- monolayer HfSe2 on Tl(10-10): ML-r2SCAN+rVV10 with HSE06 band edges (remark: this method failed a lab check) electron barrier 0.18 eV
- Pd (110)/ML Bi2Se3: ML-r2SCAN+rVV10 with HSE06 band edges (remark: this method failed a lab check) electron barrier -0.43 eV
- Ti (0001)/ML PtTe2: ML-r2SCAN+rVV10 with HSE06 band edges (remark: this method failed a lab check) electron barrier 1.06 eV
- 1T-TaS2/ML BiOI: ML-r2SCAN+rVV10 with HSE06 band edges (remark: this method failed a lab check) electron barrier 0.45 eV
- Mg (10-10)/ML MoSSe (S side down): ML-r2SCAN+rVV10 with HSE06 band edges (remark: this method failed a lab check) electron barrier 0.27 eV
- HfSiS/ML GaSe: ML-r2SCAN+rVV10 with HSE06 band edges (remark: this method failed a lab check) electron barrier 1.40 eV
- Ti (0001)/ML GaTe: ML-r2SCAN+rVV10 with HSE06 band edges (remark: this method failed a lab check) electron barrier 0.67 eV
- Ni (111)/ML WSe2: ML-r2SCAN+rVV10 with HSE06 band edges (remark: this method failed a lab check) electron barrier 0.83 eV